Machine-learning estimates, not calculations

## m-HfO2, Ba on the Hf site beside As replacing a Hf atom
ML-HSE06 results
binding energy (Fermi level at the host's own trapped hole's level): 0.96 eV